Approximate values from a learned model for possibly hypothetical materials:

[ML-DFT-r2SCAN] Cs2NaYBr6 [P21/c] (remark: without LO-TO splitting): highest phonon wavenumber at q = 0 (without LO–TO splitting) = 215 1/cm
[ML-DFT-HSE06] AgNiTiNbO6 [R3] (remark: without LO-TO splitting): highest phonon wavenumber at q = 0 (without LO–TO splitting) = 833 1/cm
[ML-DFT-r2SCAN] NaLiBeW7O16 [P-1] (remark: without LO-TO splitting): highest phonon wavenumber at q = 0 (without LO–TO splitting) = 866 1/cm
[ML-r2SCANh] CdLi2GeS4 [I-42d] (remark: without LO-TO splitting): highest phonon wavenumber at q = 0 (without LO–TO splitting) = 415 1/cm
[ML-r2SCAN+U] Cu3VO4 (copper(I) vanadate) [P63/mmc] (remark: without LO-TO splitting): highest phonon wavenumber at q = 0 (without LO–TO splitting) = 809 1/cm
[ML-DFT-r2SCAN] MgZnH4Se2S2O16 [C2/m] (remark: without LO-TO splitting): highest phonon wavenumber at q = 0 (without LO–TO splitting) = 3507 1/cm
[ML-r2SCANh] Na3Ga2(PO4)3 [Ia-3d] (remark: without LO-TO splitting): highest phonon wavenumber at q = 0 (without LO–TO splitting) = 1150 1/cm
[ML-r2SCANh] K2Li6ThTe6 [R-3] (remark: without LO-TO splitting): highest phonon wavenumber at q = 0 (without LO–TO splitting) = 368 1/cm
[ML-DFT-r2SCAN] SrBiO2I [Cmcm] (remark: without LO-TO splitting): highest phonon wavenumber at q = 0 (without LO–TO splitting) = 535 1/cm
[ML-DFT-r2SCAN] Sr5O4Te [Cmmm] (remark: without LO-TO splitting): highest phonon wavenumber at q = 0 (without LO–TO splitting) = 446 1/cm
[ML-DFT-r2SCAN] BaLu2PdO5 [P4/mbm] (remark: without LO-TO splitting): highest phonon wavenumber at q = 0 (without LO–TO splitting) = 718 1/cm
[ML-DFT-r2SCAN] Cs3GdHf8O15F8 [P1] (remark: without LO-TO splitting): highest phonon wavenumber at q = 0 (without LO–TO splitting) = 811 1/cm